Task: estimate the ML-HSE06 result for a Sb interstitial (Sb_i) in GaSr3Na7Rb7Fr7Sb10 (P1) (remark: further charges may be stable).
Answer: charge-state transition level (-1/0) referenced to the VBM 0.8 eV

Task: estimate the ML-HSE06 result for Co on Sb's site in CuSbTe2 (Cmc21) (remark: further charges may be stable).
Answer: charge-state transition level (-1/0) referenced to the VBM 0.0 eV

Task: estimate the ML-HSE06 result for O-site N (NO) in Al4BaO7 (Pnma) (remark: further charges may be stable).
Answer: charge-state transition level (-1/0) referenced to the VBM 2.4 eV

Task: estimate the ML-HSE06 result for a missing Mo atom (VMo) in Mo3Sb5Te2 (I4/mmm) (remark: further charges may be stable).
Answer: charge-state transition level (-1/0) referenced to the VBM 0.6 eV

Q: What does ML-r2SCAN with HSE06 band edges give for O-site C (CO) in Zn2SrO3 (Immm) (remark: further charges may be stable)?
A: The charge-state transition level (-1/0) referenced to the VBM is 2.0 eV.

Q: What does ML-r2SCAN with HSE06 band edges give for O-site N (NO) in Sr2TeO6H2 (C2/c) (remark: further charges may be stable)?
A: The charge-state transition level (-1/0) referenced to the VBM is 2.6 eV.

Task: estimate the ML-r2SCAN with HSE06 band edges result for interstitial C in Si4BC4P (R3m) (remark: further charges may be stable).
Answer: charge-state transition level (-1/0) referenced to the VBM 1.9 eV

Q: What does ML-r2SCAN+rVV10 with HSE06 band edges give for a missing C atom (VC) in MnC4O4 (Ibam) (remark: further charges may be stable)?
A: The charge-state transition level (-1/0) referenced to the VBM is 2.0 eV.

Task: estimate the ML-r2SCAN with HSE06 band edges result for In-site Sn (SnIn) in InPS4 (I-4) (remark: further charges may be stable).
Answer: charge-state transition level (-1/0) referenced to the VBM 2.1 eV

Q: What does ML-HSE06 give for a missing Sc atom (VSc) in Ti4Sc2GeO13 (Cm) (remark: further charges may be stable)?
A: The charge-state transition level (-1/0) referenced to the VBM is 1.5 eV.

Q: What does ML-DD-RSH-CAM give for Ga-site Fe (FeGa) in GaSb (gallium antimonide) (P63mc) (remark: further charges may be stable)?
A: The charge-state transition level (-1/0) referenced to the VBM is 0.1 eV.

Q: What does ML-r2SCAN with HSE06 band edges give for Bi-site C (CBi) in BiNiSc (F-43m) (remark: further charges may be stable)?
A: The charge-state transition level (-1/0) referenced to the VBM is 0.0 eV.